Q: What does ML-r²SCAN+rVV10 give for P-3m1 Nd2O2Se(0001) on Fm-3m LiF(100) (remark: this method failed a lab check)?
A: The work of separation is 0.5 J/m2.